{"compound": "As8S9", "space_group": "P2/c", "method": "ML-r²SCAN+rVV10 shifted to the HSE06 gap", "α at 589 nm (direct transitions only) [per μm]": 0.1}
{"compound": "Sm3NiAlS7", "space_group": "P6_3", "method": "ML-r²SCAN shifted to the HSE06 gap", "α at 589 nm (direct transitions only) [per μm]": 0.0}
{"compound": "K3FeGd2S6", "space_group": "P-3m1", "method": "ML-r²SCAN+U shifted to the HSE06 gap", "α at 589 nm (direct transitions only) [per μm]": 0.2}
{"compound": "C8H13NO5Te", "space_group": "Cmc2_1", "method": "ML-r²SCAN+rVV10 shifted to the HSE06 gap", "α at 589 nm (direct transitions only) [per μm]": 0.0}
{"compound": "Cs3Rb3CaI4Br4", "space_group": "P1", "method": "ML-r²SCAN+rVV10 shifted to the HSE06 gap", "α at 589 nm (direct transitions only) [per μm]": 0.0}
{"compound": "Hf7MoO16", "space_group": "Fm-3m", "method": "ML-r²SCAN shifted to the HSE06 gap", "α at 589 nm (direct transitions only) [per μm]": 0.0}
{"compound": "Ba2ZnFe2O14", "space_group": "Pc", "method": "ML-r²SCAN+U shifted to the HSE06 gap", "α at 589 nm (direct transitions only) [per μm]": 0.2}
{"compound": "SnGeP4N8", "space_group": "Pc", "method": "ML-r²SCAN shifted to the HSE06 gap", "α at 589 nm (direct transitions only) [per μm]": 0.0}